Machine-learning estimates, not calculations

Formula & Functional & Remark & Result \\
\hline
film of Na(110) on CaSnO3(001) & ML-predicted r²SCAN+rVV10 & this method failed a lab check: a work of adhesion's change between two substrates & interface separation energy 1.3 J m⁻² \\
MoP(10-11) covered by FeB(110) & ML-predicted r²SCAN+rVV10 & - & work of separation per unit area 3.6 J m⁻² \\
CrN(100) covered by HfSiO4(110) & ML-predicted r²SCAN+rVV10 & - & work of separation per unit area 1.3 J m⁻² \\
YB12(111) covered by NiSi2(110) & ML-predicted r²SCAN+rVV10 & - & work of separation per unit area 3 J m⁻² \\